Within ML-RPBE, the (111) surface of ScPGe in P4mm, tetragonal is found to have an adsorption energy of S by RPBE of -1.11 eV.

Within ML-r2SCAN meta-GGA, InCuScLa in F-43m, cubic is found to have a bulk modulus of 65 GPa.